Surrogate-model predictions

A Mn_Al-Hᵢ pair in α-alumina [R3̄c, rhombohedral] was studied in estimated DFT-HSE06, where its complex binding energy for Mn_Al (q = -1) + Hᵢ (q = -1) → (Mn_Al-Hᵢ) (q = -2) (positive if bound) equals -0.01 eV.